Estimates, from a fitted model

Columns: ML-estimated modulus of elasticity [GPa]; ML-estimated bulk modulus [GPa]
Ga2.01Ni2Si0.99 = 164 140
Ti0.8W0.2C (space group Fm-3m, No. 225) = 500 270
BFSi (space group Cmcm, No. 63) = 89 48
AgH5Rb3Ta3 = 46.3 32
HfMgNb = 110 90
Dy1.8Er0.2O3 = 176 150
Si3Ca5O11 = 129 100
Ti1.46Ni2Sn1.54 = 168 140
PrFeBi = 83 69
I2O8S (space group P2_1/c, No. 14) = 38.7 28
Zr0.08Nb0.92C = 474 290
AsNi2P2 (space group I4/mmm, No. 139) = 169 140
B4Hg9O15 = 49.3 60
GdMoSb = 130 90
Ta0.8N0.2C0.94 = 524 350
Hf2La3NiPt11 = 179 170
Fe5N3 = 225 190
Hf2GeC = 247 190
KFe0.21Cu0.79Sb = 38.8 30
Yb2Hg = 44.5 35
Mn0.64Co0.36 = 207 130
LaO12Os4 = 186 170
Fe5Si8 = 304 180
C5HfTaTiVW = 475 280